Estimates, from a fitted model

compound | ML-estimated modulus of compression [GPa]
Ca2Sr3O8 = 86
Rb₂As₃ = 16.4
HgHf₂N₂ [Pn3̄m, no. 224] = 139
ErRbTe₂ = 30.3
InGaTe3 = 27.8
Cr₃.₃₃Ge₀.₆₇ [P6₃/mmc, no. 194] = 142
ReRb₇Ge₃Se₁₃ = 15.2
PbK₂Br₆ [Fm3̄m, no. 225] = 13.8
AlLaS₃ = 81
PrGe₁₂Ru₄ = 132
RuGe2 [P6222] = 169
BiSn₂Cs₃Cl₁₀ = 17.0
Eu₃Fe₄YO₁₂ = 171
Cu2Te3Se3 = 45.7
W₄GdAs₁₂ = 132
VMgB = 124